Estimated by a model fitted to DFT

ML-predicted r2SCAN+rVV10 run on tetragonal bismuth oxyiodide (001) covered by monoclinic Co2Al9(001) (remark: this method failed a lab check: work of separation) finished: work of separation = 0.41 J/m²
ML-predicted r2SCAN+rVV10 run on tetragonal copper gallium diselenide (101) covered by cubic gallium arsenide (110) finished: work of separation = 0.62 J/m²
ML-predicted r2SCAN+rVV10 run on rhombohedral PtTe(0001) covered by fluorite-type nickel disilicide (111) finished: work of separation = 1.07 J/m²
ML-predicted r2SCAN+rVV10 run on rhombohedral NaHoS2(10-14) covered by hexagonal titanium(10-11) (remark: this method failed a lab check: work of separation) finished: work of separation = 1.84 J/m²
ML-predicted r2SCAN+rVV10 run on hexagonal gallium nitride (11-20) covered by cubic cobalt disilicide (110) (remark: this method failed a lab check: work of separation) finished: work of separation = 2.28 J/m²
ML-predicted r2SCAN+rVV10 run on orthorhombic barium metaniobate (010) covered by fcc copper(100) (remark: this method failed a lab check: work of separation) finished: work of separation = 0.85 J/m²
ML-predicted r2SCAN+rVV10 run on P-31c Ti3O(0001) on Cmcm YGe(001) finished: work of separation = 2.76 J/m²
ML-predicted r2SCAN+rVV10 run on antifluorite lithium oxide (111) covered by cubic TaIr3(100) (remark: this method failed a lab check: work of separation) finished: work of separation = 1.46 J/m²
ML-predicted r2SCAN+rVV10 run on trirutile zinc antimonate (100) covered by cubic trivanadium silicide (100) (remark: this method failed a lab check: work of separation) finished: work of separation = 4.38 J/m²
ML-predicted r2SCAN+rVV10 run on tetragonal zinc gallium telluride (100) covered by cubic YPt3(100) (remark: this method failed a lab check: work of separation) finished: work of separation = 2.34 J/m²
ML-predicted r2SCAN+rVV10 run on cubic barium telluride (100) covered by tetragonal niobium arsenide (001) (remark: this method failed a lab check: work of separation) finished: work of separation = 1.35 J/m²
ML-predicted r2SCAN+rVV10 run on orthorhombic potassium cuprate(III) (010) covered by orthorhombic YGe(010) (remark: this method failed a lab check: work of separation) finished: work of separation = 2.55 J/m²
ML-predicted r2SCAN+rVV10 run on P4/nmm LaOF(100) on R-3m Sr2NI(0001) finished: work of separation = 0.21 J/m²
ML-predicted r2SCAN+rVV10 run on Cd(0001) on NiSi(210) (MnP structure) (remark: this method has passed no lab check, and failed one on pairs that react) finished: work of separation = 1.83 J/m²
ML-predicted r2SCAN+rVV10 run on P63/m Nb3Se4(10-10) on F-43m CdS(110) (remark: this method failed a lab check: work of separation) finished: work of separation = 0.89 J/m²
ML-predicted r2SCAN+rVV10 run on cubic Mo3Ge(110) covered by cubic actinium dihydride (110) finished: work of separation = 2.57 J/m²